A fitted model's guesses for possibly hypothetical materials (not calculations)

Al2S3(0 1 0) [Cc] / ML-r²SCAN+rVV10 / estimated band gap at the surface: 3.0 eV
Tl3YCl6(1 1 0) [P42/m] / ML-r²SCAN+rVV10 / estimated band gap at the surface: 3.8 eV
Sr3GeO(1 1 0) [Pm-3m] / ML-DFT (r2SCAN) / estimated band gap at the surface: 0.0 eV
FrV(SeO4)2(0001) [P-3] / ML-r²SCAN+U / estimated band gap at the surface: 1.4 eV
La3Li3Sb4(1 1 0) [I-43d] / ML-r²SCAN+rVV10 / estimated band gap at the surface: 0.4 eV
Sr2ScSbO6(1 1 0) [Fm-3m] / ML-DFT (r2SCAN) / estimated band gap at the surface: 3.0 eV
Ba2BiGaO6(1 0 1) [I4/m] / ML-DFT (r2SCAN) / estimated band gap at the surface: 0.2 eV
RaMnO3(10-10) [P63/mmc] / ML-r²SCAN+U / estimated band gap at the surface: 2.5 eV
ZrF4·3H2O(-1 1 1) [P-1] / ML-DFT (r2SCAN) / estimated band gap at the surface: 6.2 eV
Y3BiSe6(0 1 0) [Cmc21] / ML-r²SCAN+rVV10 / estimated band gap at the surface: 0.9 eV
Zn3ZrO5 [Cmcm], (010) surface / ML-DFT (r2SCAN) / estimated band gap at the surface: 2.1 eV
ScI3(0001) [R-3] / ML-r²SCAN+rVV10 / estimated band gap at the surface: 2.3 eV
IrSbS(1 1 0) [P213] / ML-DFT (r2SCAN) / estimated band gap at the surface: 0.1 eV
Lu2FeO3(SO4) [Pbcm], (0 1 0) face / ML-r²SCAN+U+rVV10 / estimated band gap at the surface: 2.4 eV
NaErO2(0 0 1) [C2/c] / ML-DFT (r2SCAN) (remark: 4f levels left out) / estimated band gap at the surface: 3.3 eV
RbSbSiO5(0 1 0) [Pna21] / ML-DFT (r2SCAN) / estimated band gap at the surface: 2.4 eV
GaBAs2(01-11) [R3m] / ML-DFT (r2SCAN) / estimated band gap at the surface: 0.6 eV
Ba4InSbO8 [Cmmm], (100) surface / ML-DFT (r2SCAN) / estimated band gap at the surface: 2.1 eV
Ca2YGaTe5(1 0 0) [Cmc21] / ML-r²SCAN+rVV10 / estimated band gap at the surface: 0.7 eV
Sr2MnAl2Sc3O12(OH) [P21/m], (001) surface / ML-r²SCAN+U / estimated band gap at the surface: 1.1 eV
Ga2O3(OH)2(0 0 1) [C2/m] / ML-r²SCAN+U+rVV10 / estimated band gap at the surface: 3.3 eV
PdBSe2(1 1 0) [I-42d] / ML-DFT (r2SCAN) / estimated band gap at the surface: 0.6 eV
SrFe4Cu3O10(0 0 1) [P21] / ML-DFT (r2SCAN) / estimated band gap at the surface: 0.6 eV
ZnSbP3(1 0 2) [P21/c] / ML-DFT (r2SCAN) / estimated band gap at the surface: 0.2 eV
La2Mo2O9(1 0 -1) [P-1] / ML-DFT (r2SCAN) / estimated band gap at the surface: 3.2 eV
AlSnAsO4(1 0 0) [P42/m] / ML-r²SCAN+rVV10 / estimated band gap at the surface: 2.3 eV
Ba3AsN [Pnma], (001) surface / ML-DFT (r2SCAN) / estimated band gap at the surface: 0.7 eV
ThS2 [Pnma], (011) surface / ML-r²SCAN+rVV10 / estimated band gap at the surface: 1.3 eV
Cs2Hf6O13(1 0 0) [C2/m] / ML-DFT (r2SCAN) / estimated band gap at the surface: 4.2 eV
La2Si3Po9(1 1 -2) [C2/m] / ML-DFT (r2SCAN) / estimated band gap at the surface: 0.6 eV
CuNi2Ge3O9 [P-1], (010) surface / ML-DFT (r2SCAN) / estimated band gap at the surface: 1.1 eV
ScNbO4(1 1 0) [C2/c] / ML-DFT (r2SCAN) / estimated band gap at the surface: 4.0 eV